Approximate values from a learned model for materials that may not exist (not first-principles results)

ML-r2SCAN on a learned potential's paths run on Ni3Sn (Cmcm), Ni migration by the vacancy mechanism, path: the easiest finished: activation energy for migration = 0.98 eV
ML-HSE06 on a learned potential's paths run on trithorium tetranitride (Th3N4) (I212121, no. 24), N vacancy (v_N) diffusion, ion charge: -3, path: the easiest finished: activation energy for migration = 1.12 eV